ML-r2SCAN+U+rVV10 shifted to the HSE06 gap gives ReCuCsCl₆ (Pn3̄) an estimated onset above band gap of 0.051 eV.